A fitted model's guesses

| compound | symmetry | case | functional | remark | VBM depth below vacuum [eV] |
|---|---|---|---|---|---|
| Cd2ZnSnSe2S2 | Pmn21 | (010) surface | ML-r²SCAN | - | 5.4 |
| In2GeTe | I-42d | (101) surface | ML-r2SCAN+rVV10 | - | 4.8 |
| ScYTe<sub>3</sub>(0001) surface | R-3m | - | ML-r2SCAN+rVV10 | - | 6.0 |
| LiAgC<sub>2</sub>(0001) surface | P-6m2 | - | ML-r²SCAN | - | 5.0 |
| Ag<sub>3</sub>Sn<sub>2</sub>Bi<sub>8</sub>AsWSe<sub>17</sub>(100) surface | P-1 | - | ML-r²SCAN | - | 4.7 |
| ZnAl2O4 | Fd-3m | (311) surface | ML-r²SCAN | - | 5.9 |
| Ca16TeP8S3 | P-3m1 | (20-21) surface | ML-r2SCAN+rVV10 | - | 3.6 |
| MgNiGe<sub>2</sub>O<sub>6</sub>(02-21) surface | R3 | - | ML-r²SCAN | - | 6.4 |
| YAgSeS | Cmm2 | (021) surface | ML-r²SCAN | - | 5.5 |
| Sm<sub>4</sub>PtO<sub>7</sub>(10-10) surface | P6<sub>3</sub>mc | - | ML-r²SCAN | 4f levels left out | 4.3 |
| ordered Ba<sub>1.5</sub>Sr<sub>0.5</sub>SnO<sub>3</sub>(0001) surface | P-3m1 | - | ML-r²SCAN | - | 3.6 |
| CaSn<sub>2</sub>O<sub>4</sub>(010) surface | Imma | - | ML-r2SCAN+rVV10 | - | 4.6 |